Estimates, from a fitted model

For each compound: ML-estimated Poisson's ratio ν; ML-estimated formation enthalpy [eV/atom]
Hf0.05Zr0.95C0.87, 0.19, -1.06
Er2CaAl2O7, 0.24, -3.69
Gd2SrAl1.85Fe0.15O7 [#139], 0.24, -3.55
Mg3Ni9P7Ru2, 0.33, -0.64
Ba0.92Ni4N7.37Sn4.63 [#204], 0.27, -0.13
Ba2Ge5N8, 0.26, -0.52
Tl2GeTe2, 0.30, -0.22
MnGe2, 0.21, -0.07
Ag6H2CsF, 0.34, -0.29
Si3Pt5, 0.35, -0.64
Ba0.92Ni4Sb2.94Sn9.06, 0.28, -0.32
Pd5Tl2, 0.37, -0.28
Ge4Ni3, 0.31, -0.27
Ba3TiPb2O9, 0.27, -2.46
B14Gd2Mn2Zr3, 0.16, -0.75
Cd3Ga4S9, 0.28, -0.88